Q: What does ML-DFT-r2SCAN give for NaLi4TlAgBiCl12 in R3?
A: The CBM effective mass is 1.31 m_e.

Q: What does ML-DFT-r2SCAN give for Ag2BeF6 in P2/c?
A: The CBM effective mass is 8.6 m_e.